Estimated by a model fitted to DFT

When the first-neighbour pair formed by one Mn atom in an interstitial position and a single Pt atom replacing C in C (space group Fd-3m) is calculated with surrogate HSE06 (remark: shallow levels aren't counted), the transition level for 0/-1 relative to the VBM is 4.02 eV.
We ran ML-predicted HSE06 on a complex of substitutional silver on the titanium sublattice and substitutional niobium on the titanium sublattice in rutile TiO2 (remark: shallow levels aren't counted) and found that its transition level above valence band (+2/+1) is 0.23 eV.
We ran ML-predicted HSE06 on the Ag_Ga-K_Ga pair in ZB GaAs (remark: shallow levels aren't counted) and found that its (+1/0) level measured from the valence band maximum is 0.01 eV.
We ran ML-estimated HSE06 on Cd at a site normally held by Si with the N-on-O substitution as its nearest neighbour in α-quartz SiO2 (remark: shallow levels aren't counted) and found that its ε(+2/+1) referenced to the valence band edge is 1.1 eV.
We ran estimated HSE06 on a nearest-neighbor pair of a Fe_i interstitial and W at an Al site in θ-Al2O3 (remark: shallow levels aren't counted) and found that its ε(0/-1) referenced to the valence band edge is 5.65 eV.
When a complex of the B-on-Al substitution and Fe on the Al sublattice at nearest-neighbour separation in wurtzite AlN (space group P63mc) is calculated with ML-estimated HSE06 (remark: shallow levels aren't counted), the +1/0 ionization level above the VBM is 0.71 eV.
When substitutional Te on the O site next to F on the O sublattice in rutile GeO2 is calculated with surrogate HSE06 (remark: shallow levels aren't counted), the position of the +5/+3 level above the VBM is 0.22 eV.
We ran ML-HSE06 on the nearest-neighbour configuration of a single Cl atom replacing O and the H interstitial in hexagonal La2O3 (remark: shallow levels aren't counted) and found that its (-1/-2) level measured from the valence band maximum is 5.17 eV.